| compound | theory | remark | total dielectric constant (electronic + ionic) |
|---|---|---|---|
| a-(TiO$_{2}$)$_{0.42}$(ZrO$_{2}$)$_{0.37}$(SiO$_{2}$)$_{0.21}$ | ML-r2SCAN | a learned potential made the glass | 18.5 |
| amorphous Hf73Cu14Zr13 oxide | ML-r2SCAN | a learned potential made the glass | 19.9 |
| amorphous Ge3Se75Te22 | ML-r2SCAN | a learned potential made the glass | 14.3 |
| amorphous Si80B20 oxynitride with 9% N | ML-r2SCAN | a learned potential made the glass | 3.95 |
| a-(TiO$_{2}$)$_{0.472}$(GeO$_{2}$)$_{0.404}$(Al$_{2}$O$_{3}$)$_{0.124}$ | ML-r2SCAN | a learned potential made the glass | 12.9 |
| a-(B$_{2}$O$_{3}$)$_{0.52}$(Bi$_{2}$O$_{3}$)$_{0.48}$ | ML-r2SCAN | a learned potential made the glass | 16.0 |
| a-Hf$_{0.77}$Si$_{0.23}$O$_{1.687}$N$_{0.209}$ | ML-r2SCAN | a learned potential made the glass | 15.7 |
| a-(TiO$_{2}$)$_{0.659}$(La$_{2}$O$_{3}$)$_{0.136}$(SiO$_{2}$)$_{0.205}$ | ML-r2SCAN | a learned potential made the glass | 21.3 |